Calculated results with some random noise added

approximate HSE06 predicts that F occupying one O site and one Ti atom in place of a host Hf atom on neighbouring sites in ferroelectric orthorhombic HfO2 has a binding energy of the +1 complex of -0.22 eV.